About these data: all values are estimated by a machine-learned model of the named method and are neither calculated nor measured. Some random noise has been added.

According to ML-estimated HSE06, the defect-defect binding energy for the 1NN complex of Sn substituting for Ga with interstitial Cr in β-Ga2O3 (remark: all defects neutral) equals -0.3 eV.
[ML-estimated HSE06] The defect-defect binding energy for an interstitial Co atom and Si substituting for Ga in adjacent positions in the β-Ga2O3 lattice (remark: all defects neutral) is -0.6 eV.
Turning to F at a site normally held by O adjacent to Sr substituting for Zn in ZnO, the ML-estimated HSE06 neutral binding energy (referenced to the two isolated neutral defects, positive if pairing is favoured) amounts to about 1.1 eV.
ML-estimated HSE06 neutral-pair binding energy (positive when the pair is more stable than its separate neutral parts) for monolayer MoS2 containing one Pd atom adsorbed on the sheet and the Ta-on-Mo substitution as nearest neighbours: 2.0 eV.
